A dilute Nb impurity in alpha-tantalum metal was studied in ML-DFT (r2SCAN), where its dissolution energy from the elemental solute equals 0.1 eV.